Within ML-r2SCAN, AgZn2GeAl [P21/m] is found to have a minimum plasma frequency of 4.27 eV.

RaNi$_{2}$P$_{2}$ [I4/mmm] was studied in ML-r2SCAN, where its minimum plasma frequency equals 2.70 eV.

Within ML-r2SCAN, Mg3Ga10Cu5Ni4Pd6Pt2 [I-4m2] is found to have a minimum plasma frequency of 4.40 eV.

Pt$_{2}$ZnSb$_{2}$ [P4/mbm] was studied in ML-r2SCAN, where its minimum plasma frequency equals 4.09 eV.

Ni$_{4}$CuGe$_{3}$ [Cm] was studied in ML-r2SCAN, where its minimum plasma frequency equals 3.83 eV.

Within ML-r2SCAN, TaAu$_{6}$Al [P4/mmm] is found to have a minimum plasma frequency of 3.96 eV.

SrAg$_{3}$Al$_{7}$ [P3m1] was studied in ML-r2SCAN, where its minimum plasma frequency equals 3.38 eV.

SrNiZnSn$_{2}$ [P-1] was studied in ML-r2SCAN, where its minimum plasma frequency equals 3.58 eV.

Within ML-r2SCAN, Y$_{4}$Ga$_{3}$Si [Pmm2] is found to have a minimum plasma frequency of 1.78 eV.

CaGa$_{2}$In$_{9}$ [P4/mmm] was studied in ML-r2SCAN, where its minimum plasma frequency equals 6.24 eV.

Within ML-r2SCAN, ScZn [P4/mmm] is found to have a minimum plasma frequency of 4.31 eV.

Within ML-r2SCAN, Mg6PdGa3 [P21/m] is found to have a minimum plasma frequency of 4.19 eV.